Estimates, from a fitted model

Columns: ML-estimated atomic volume Ω [Å³ per atom]; ML-estimated bulk modulus [GPa]
CuSiN2 is 10.05 200
Br2PbSe6 is 28.3 22
Cs5InSe4 is 41.1 16
MnGdGe2 is 18.67 90
AsCsO8Te2 is 15.77 57
BaO7ScZn4 is 13.00 130
CoNb1.92Ta0.08O5.85N0.1 is 11.34 170
AgBaPrS3 is 25.2 53
YbHg3(TeBr3)2 is 32.5 20
K2Na4Fe2O5 is 15.86 48
K2ZrS3 is 27.5 27
Bi2BrO4Tl is 18.02 63
O11Se4Sm2 is 14.69 45
Sr0.977Ga0.0413Al0.0017Si0.98O3 is 14.32 90
Br2F6Na2Rh3 is 16.12 36
Na2MgFeAuF10 is 12.96 50
Ge2Se3O10 (C2/c) is 13.73 35
BH4C5N2Cl3O3 is 13.55 10
Ba2MgSO6 is 13.39 100
RuSn3Sr is 24.7 63
Ba2CdSb2 is 36.9 34
C5ClCoO5 (Pnma, no. 62) is 18.02 15
Cl12FeHf2Tl is 27.1 17
AlLiSe8W2 is 24.5 29
Br4FeNa16O2Si6 (P21/c, no. 14) is 24.3 25
CoO14Sc is 15.68 21
Rb2Ge2S5 is 28.5 16
Er5Zn3 is 24.5 58
BaO38Sc3Ti18 (R-3, no. 148) is 11.29 160
Ge5Yb3 (Cmcm, no. 63) is 21.2 71
B7BrClH9N is 11.74 12
O6PrRuSr2 is 14.18 130